Machine-learning estimates, not calculations

When a Mo_Ga substitution next to a C atom at an interstitial site in β-Ga2O3 (space group C2/m) is calculated with estimated HSE06, the binding energy (positive if they attract) (Mo_Ga(0) + C_i(+1) → Mo_Ga–C_i(+1)) is 0.52 eV.